Estimates, from a fitted model

For each compound: ML-estimated bulk modulus [GPa]; ML-estimated volume per atom [Å³]; ML-estimated thermal conductivity k [W/(cm K)]
Ge3As2 | 50, 21.4, 0.067
strontium bromide iodide (SrIBr) (P4/nmm) | 25, 35.1, 0.0076
NaGeNO | 80, 13.18, 0.09
Zn3FeTe4 | 44, 27.8, 0.037
GdPd2.4Ir0.6B0.35 | 150, 16.41, 0.13
CrCoC2 | 250, 8.69, 0.17
S5Y6 | 90, 22.0, 0.16
HfTeO | 51, 20.1, 0.039
ScY2 intermetallic | 46, 30.2, 0.12
Sr2Pt | 30, 35.2, 0.25
ZrCuO3 (zirconium copper oxide) | 110, 11.85, 0.042
Sb0.06Bi0.94Te | 38, 33.7, 0.0074
Sr3Yb6BeCr2O16 | 140, 12.32, 0.027
In0.539Nb3Te2O2 | 100, 18.71, 0.022
PAl2 | 74, 18.69, 0.36
CuSe2O7 (C2/c) | 24, 13.92, 0.032
IOW | 48, 21.9, 0.061
Fe0.21Pt0.79 intermetallic | 260, 14.52, 0.18
SrRuGe3 (strontium ruthenium germanide) | 80, 20.1, 0.11
SrTe2O6 | 90, 13.87, 0.022
AlBIr (Cmcm) | 230, 11.50, 0.22
Fe2.925Ca0.0162Sr0.0648Mg0.069Al1.9Si3O12 | 180, 9.61, 0.043
SrYSn4N7 (strontium yttrium tin nitride) | 150, 13.87, 0.050
Ca1.01Sn1.01Fe0.01Si0.735Ge0.245O5 | 120, 12.33, 0.025